Q: What does ML-r2SCAN with spin–orbit coupling give for AgGa(SeO4)2 (R-3)?
A: The valence-band spin-splitting strength α$_v$ is 0.0000 eV Å.